These calculated values have been blurred a little, so none is exact.

Property: lowest energy found relative to the nearest pair (charge +4, 4.28 Å apart); system: the vacancy–W complex (V_O–W_Hf) in monoclinic hafnia; approximate r2SCAN value: about -0.07 eV.
Applied to Al on Hf's site next to a vacancy of O in monoclinic HfO2 (P21/c), approximate r2SCAN gives the lowest energy found relative to the nearest pair (charge +1, 4.98 Å apart) as about 0.9 eV.
According to approximate r2SCAN, the lowest energy found relative to the nearest pair (charge 0, 4.52 Å apart) for the Sn–Ge complex (Sn_Si–Ge_Si) in diamond cubic silicon (Fd-3m) equals -0.1 eV.
The lowest energy found relative to the nearest pair (charge 0, 4.71 Å apart) for Al on Ge's site next to P on Ge's site in diamond-cubic Ge (Fd-3m), according to approximate r2SCAN, is 0.7 eV.
We report the approximate r2SCAN lowest energy found relative to the nearest pair (charge -2, 4.24 Å apart) for the N–Al complex (N_O–Al_Ti) in anatase (titanium dioxide) as -0.3 eV.
The entry for the Sn–Si complex (Sn_In–Si_Ga) in IGZO (P2/m, ordered alloy structure) records the approximate r2SCAN lowest energy found relative to the nearest pair (charge +2, 4.91 Å apart) as about 0.03 eV.
For Be on Ga's site next to a vacancy of N in wurtzite GaN (P63mc), the lowest energy found relative to the nearest pair (charge +2, 4.54 Å apart) at the approximate r2SCAN level of theory is about 1.0 eV.
Within the approximate r2SCAN approximation, the lowest energy found relative to the nearest pair (charge -1, 3.65 Å apart) for the S–Mg complex (S_O–Mg_Ga) in monoclinic gallium(III) oxide takes the value -0.15 eV.
The approximate r2SCAN result for the lowest energy found relative to the nearest pair (charge -1, 4.31 Å apart) of the Sr–F complex (Sr_Zr–F_O) in monoclinic zirconium dioxide (P21/c) is about 0.4 eV.
Estimated lowest energy found relative to the nearest pair (charge -4, 4.6 Å apart) for the C–Ba complex (C_O–Ba_Hf) in monoclinic hafnia (approximate r2SCAN): -0.8 eV.
For the lowest energy found relative to the nearest pair (charge +1, 4.83 Å apart) of the vacancy–Ga complex (V_O–Ga_Sn) in rutile tin dioxide, approximate r2SCAN yields about 0.57 eV.
